Values estimated by a neural network for known or invented materials (not first-principles results)

MoSc$_2$ in No. 63; ML-r2SCAN, from the Fermi surface; mean plasma frequency 2.61 eV
CrO$_5$CuH$_2$ in No. 2; ML-r2SCAN+U+rVV10; formation energy -1.26 eV per atom
NiIBr$_4$ in No. 15; ML-r2SCAN+U+rVV10; formation energy -0.25 eV per atom
PdYTeO$_6$ in No. 55; ML-r²SCAN; shear modulus 65 GPa
hexagonal SrAgP(10-12) on trigonal ZrS$_2$(0001); ML-r2SCAN+rVV10 (remark: this method failed a lab check); work of separation 0.90 J/m²
Zn$_3$Sb$_2$P$_4$ in No. 14; ML-r2SCAN+rVV10; hole mass 0.40 m_e
β-Al$_{0.75}$In$_{0.5}$Ga$_{0.75}$O$_3$/β-Ga$_2$O$_3$, strained to β-Lu$_2$O$_3$ (001); an ML model of a dielectric-dependent hybrid + SOC (remark: this method failed a lab check); electron barrier from the first layer into the second -0.18 eV
film of orthorhombic Bi$_2$TeO$_6$(110) on zinc-blende AlSb(111)A, lattice match 2; ML-r2SCAN+rVV10 with HSE06 band edges; valence offset (film less substrate) -2.23 eV
Cr$_3$TaB$_4$ in No. 44; ML-r²SCAN; plasma frequency 2.27 eV
Fm-3m NdTe(100) on P63/mmc InSe(0001); ML-r2SCAN+rVV10 with HSE06 band edges (remark: this method failed a lab check; 4f levels left out); electron barrier 0.00 eV
non-crystalline Si$_{48}$As$_{17}$Se$_{35}$; ML-r2SCAN+rVV10 (remark: a learned potential made the glass); Young's modulus 37.4 GPa
Cu$_3$Mg$_6$Y$_3$Se$_{20}$ in No. 166, neutral point defect $\mathrm{V_{Se}}$, selenium chemical potential at its upper limit; ML-r2SCAN+rVV10; formation energy 0.16 eV